Values estimated by a neural network for known or invented materials (not simulated directly)

ML-r2SCAN with hybrid band edges run on TiO1.45N0.36 on a GaSb substrate (remark: a learned potential made the glass; this method failed a lab check) finished: electron barrier = 0.52 eV